Neural-network predictions for real and hypothetical materials (not first-principles results)

| Crystal | Space group | Method | Young's modulus [GPa] |
|---|---|---|---|
| Sc6SnAs2O3 | C2 | ML-r2SCAN+rVV10 | 135 |
| Sc6RuAl2 | P-31m | ML-r²SCAN | 99 |